Q: What does ML-r²SCAN+rVV10 give for the Sn(100)–Sc2Si2O7(110) interface (remark: this method failed a lab check)?
A: The interface separation energy is 0.39 J m-2.

Task: estimate the ML-r²SCAN+rVV10 result for Mo(110) on SrMoO4(001) (scheelite structure) (remark: this method failed a lab check).
Answer: interface separation energy 1.56 J m-2

Q: What does ML-r²SCAN+rVV10 give for the Pd(111)–BaSO4(001) interface (remark: this method failed a lab check)?
A: The interface separation energy is 0.59 J m-2.

Q: What does ML-r²SCAN+rVV10 give for the Al(111)–ZrSiO4(101) interface (remark: this method failed a lab check)?
A: The interface separation energy is 1.15 J m-2.

Task: estimate the ML-r²SCAN+rVV10 result for Ag(001) on SiO2(001) (α-cristobalite structure) (remark: this method failed a lab check).
Answer: interface separation energy 1.30 J m-2

Q: What does ML-r²SCAN+rVV10 give for the Be(0001)–Mo2C(101) interface (remark: this method failed a lab check)?
A: The interface separation energy is 3.51 J m-2.

Q: What does ML-r²SCAN+rVV10 give for Ta(110) on W5Si3(101) (W5Si3 structure) (remark: this method failed a lab check)?
A: The interface separation energy is 4.92 J m-2.

Task: estimate the ML-r²SCAN+rVV10 result for the Zn(0001)–V2C(111) interface (remark: this method failed a lab check).
Answer: interface separation energy 2.70 J m-2

Q: What does ML-r²SCAN+rVV10 give for the Ag(001)–VC(001) interface (remark: this method failed a lab check)?
A: The interface separation energy is 1.61 J m-2.

Task: estimate the ML-r²SCAN+rVV10 result for NiAl(110) on TiSi-ended Ti5Si3(0001) (Mn5Si3 structure) (remark: this method failed a lab check).
Answer: interface separation energy 3.01 J m-2

Q: What does ML-r²SCAN+rVV10 give for the Na(110)–Pd2Si(0001) interface (remark: this method failed a lab check)?
A: The interface separation energy is 1.52 J m-2.

Q: What does ML-r²SCAN+rVV10 give for the Ag(111)–corundum-structured Ga2O3(01−12) interface (remark: this method failed a lab check)?
A: The interface separation energy is 1.05 J m-2.

Q: What does ML-r²SCAN+rVV10 give for CuAu(101) on Re-ended ReB2(0001) (rhenium diboride structure) (remark: this method failed a lab check)?
A: The interface separation energy is 3.64 J m-2.

Task: estimate the ML-r²SCAN+rVV10 result for the Pt(111)–Al-terminated Ti2AlC(0001) interface (remark: this method failed a lab check).
Answer: interface separation energy 4.85 J m-2

Task: estimate the ML-r²SCAN+rVV10 result for the Au(111)–S-terminated Ti2SC(0001) interface (remark: this method failed a lab check).
Answer: interface separation energy 1.26 J m-2

Task: estimate the ML-r²SCAN+rVV10 result for the Mg(0001)–SnO2(101) interface (remark: this method failed a lab check).
Answer: interface separation energy 3.31 J m-2